Estimates from a network trained on simulations for known or invented materials (not simulated directly)

According to ML-r2SCAN, a neutral Cu vacancy defect (Vac(Cu)) in rhombohedral NiCu5Zn4 (R-3m) (in the copper-rich limit) has a formation energy of 0.54 eV.

According to ML-r2SCAN+rVV10 with HSE06 band edges, hexagonal YCuO2(10-10) on a cubic Ba2MgWO6(111) substrate has a valence band offset E_v(YCuO2) − E_v(Ba2MgWO6) of 1.12 eV.